Surrogate-model predictions

Crystal; Functional; Remark; Work of separation [J/m²]
hexagonal LaCu2(10-11)/tetragonal HfH2(112) junction; ML-predicted r²SCAN+rVV10; -; 1.95
orthorhombic ScAlN2(110) [wurtzite (10-10)]/cubic CaO(100) junction; ML-predicted r²SCAN+rVV10; -; 1.48
Pbcn Mo2C(101) on Pm-3m BaZrO3(110); ML-predicted r²SCAN+rVV10; this method failed a lab check: work of separation; 1.84
cubic MgPd(100)/cubic TbHg(110) junction; ML-predicted r²SCAN+rVV10; -; 2.76